Estimated by a model fitted to DFT

According to estimated r2SCAN+rVV10, Ia-3 Dy2O3(110) on Ia-3 Gd2O3(110) has an ideal work of separation of 2.59 J m⁻².

According to estimated r2SCAN+rVV10, P-3m1 PdTe2(0001) on I222 Ag2BaSnS4(100) (remark: this method failed a lab check: work of separation) has an ideal work of separation of 0.39 J m⁻².

According to estimated r2SCAN+rVV10, Pm-3n W(110) on I-42d AgInS2(110) (remark: this method failed a lab check: work of separation) has an ideal work of separation of 2.8 J m⁻².

According to estimated r2SCAN+rVV10, F-43m YNiBi(110) on F-43m ScPtSb(110) has an ideal work of separation of 2.98 J m⁻².